Wherever a method is named below, the value is a machine-learned estimate of what it would give, not a calculation or measurement. Some random noise has been added.

For Co(0001) bonded to WSi2(001) (molybdenum disilicide structure) with Mg at 13.0 atoms per nm² in between (remark: not checked against measurements), the relaxed work of separation (cost per unit area of detaching the film, with the impurity on the more favourable face) at the ML-r2SCAN level of theory is 2.1 J/m².
When Ir(111) on OsB2(210) (ruthenium diboride structure) with 6.3 atoms/nm² of N between them (remark: not checked against measurements) is treated with ML-r2SCAN, the relaxed work of separation (impurity left on the energetically preferred surface) is 2.1 J/m2.
With the ML-r2SCAN functional, the relaxed work of separation for the Cu(001)/aluminium diboride-type ScB2(10-11) interface after the addition of C at 8.4 atoms per nm² (remark: not checked against measurements) works out to 2.5 J/m².
For Tl(0001) deposited over an amount of N equivalent to 0.71 ML on Ti-ended Ti2AlC(0001) (211 MAX structure) (remark: not checked against measurements), the relaxed separation work at the ML-r2SCAN level of theory is 0.9 J/m2.
ML-HSE06 predicts the pair binding energy (energy of the isolated neutral defects minus that of the neutral pair) for one Ba atom in place of a host Ge atom paired with an extra Ti atom between lattice sites at nearest-neighbour distance in Ge to be 2.3 eV.
The relaxed film-substrate work of separation obtained with ML-r2SCAN+rVV10 for a film of Mo(110) on B-ended TiB2(0001) (aluminium diboride structure) with an amount of Al equivalent to 3/4 ML at the interface (remark: this method has passed no lab check, and failed one on pairs that react) is 4.29 J/m2.
With ML-r2SCAN, the segregation energy for the Er (hcp)/SiGe(001) heterointerface hosting the Al_i defect (remark: an idealized interface) is about -2.8 eV.
Using ML-r2SCAN+rVV10, we find that the interfacial work of separation (both surfaces relaxed, impurity retained by the one that binds it more strongly) for an interface holding 7.7 Al atoms per square nanometre between Ag(001) and Ru-ended RuSi(111) (caesium chloride structure) (remark: this method has passed no lab check, and failed one on pairs that react) is about 2.5 J/m2.
System: a film of Pb(111) on Zr-ended 211 MAX-type Zr2SnC(0001) with 7.3 C atoms per square nanometre at the interface (remark: this method has passed no lab check, and failed one on pairs that react); functional: ML-r2SCAN+rVV10; relaxed work of separation (impurity left on the energetically preferred surface): about 1.7 J/m².
Note that the ML-HSE06 neutral binding energy (referenced to the two isolated neutral defects, positive if pairing is favoured) for substitutional Cd on the Si site as a nearest neighbour of Mo on the Si sublattice in silicon is 0.2 eV.
In the case of Fe(110) in contact with B-ended aluminium diboride-type TiB2(0001) across an interface containing F at 0.67 monolayer coverage (remark: not checked against measurements), the interfacial work of separation from ML-r2SCAN is 1.81 J/m2.
